* Pt-Zn compound Pt$_2$Zn (space group Pnma): ML-DFT (PBEsol) elastic shear modulus 70 GPa
* HfGe (hafnium germanide) (space group P-6): ML-r²SCAN+rVV10 elastic shear modulus 68 GPa
* Ca4Ni3IrSi4 (space group Amm2): ML-DFT (r2SCAN) elastic shear modulus 48.7 GPa
* V$_3$Cr$_3$Ge$_2$ (vanadium chromium germanide) (space group R32): ML-DFT (r2SCAN) elastic shear modulus 131 GPa
* MoTe$_7$O$_{24}$ (space group R-3): ML-DFT (r2SCAN) elastic shear modulus 115 GPa
* Tb$_2$OS$_2$ (space group P2$_1$/c): ML-DFT (r2SCAN) elastic shear modulus 47.0 GPa
* Mg-Ni-Os-Pd compound Mg$_{12}$Ni$_2$OsPd$_9$ (space group Cmm2): ML-DFT (r2SCAN) elastic shear modulus 44.3 GPa
* Mg$_5$Sn$_3$Ge$_2$MoN$_{12}$ (space group P4$_2$/mnm): ML-DFT (r2SCAN) elastic shear modulus 74 GPa